Estimates for ideal, clean interfaces

## cubic GeTe(110) grown on IrAs3(110)
surrogate r2SCAN+rVV10 results
work of separation: 1.31 J/m2

## LaCu2(0001) grown on Tb2O2Te(101)
surrogate r2SCAN+rVV10 results
remark: this method failed a lab check: work of separation
work of separation: 1.63 J/m2